1. Br-doped Mo at 500 K: ML-r2SCAN meta-GGA free energy of segregation to grain boundaries -1.8 eV
2. S-doped Au at 550 K: ML-r2SCAN meta-GGA free energy of segregation to grain boundaries -0.7 eV
3. Li-doped Au at 550 K: ML-r2SCAN meta-GGA free energy of segregation to grain boundaries -0.1 eV
4. Sn-doped W at 500 K: ML-r2SCAN meta-GGA free energy of segregation to grain boundaries -1.6 eV
5. Mn-doped W at 600 K: ML-r2SCAN meta-GGA free energy of segregation to grain boundaries -0.7 eV
6. Ir-doped Au at 750 K: ML-r2SCAN meta-GGA free energy of segregation to grain boundaries -0.1 eV
7. B in Rh at 750 K: ML-r2SCAN meta-GGA free energy of segregation to grain boundaries -1.1 eV
8. C in Ir at 650 K: ML-r2SCAN meta-GGA free energy of segregation to grain boundaries -1.2 eV